Output of a DFT surrogate for known or invented materials:

According to ML-r2SCAN+rVV10, Sr3Mo2O7 (I4/mmm) has a N(E_F) of 0.193 per eV per atom.
According to ML-DFT-r2SCAN, Ti6V2Ni3Ru (P4332) has a N(E_F) of 0.82 per eV per atom.